Estimated by a model fitted to DFT

A Cu_i interstitial beside an extra, interstitial copper atom in monoclinic HfO2 was studied in ML-HSE06 (remark: shallow levels aren't counted), where its (0/-2) level measured from the valence band maximum equals 5.13 eV.
Within ML-predicted HSE06, the first-neighbour pair formed by Se occupying one C site and a single B atom replacing C in 4H-SiC is found to have a E_B (neutral) of 2.63 eV.